Estimated by a model fitted to DFT

monoclinic HfO2, barium on the hafnium site paired with beryllium on the hafnium site by ML-HSE06 => association energy ((Ba_Hf-Be_Hf)[4-] from Ba_Hf[2-] + Be_Hf[2-], positive if bound) 0.29 eV